formula; symmetry; functional; direction-averaged coefficient of linear thermal expansion (CLTE) at 300 K [ppm/°C]
CaHf4Pd4S10; R3m; ML-r2SCAN; 8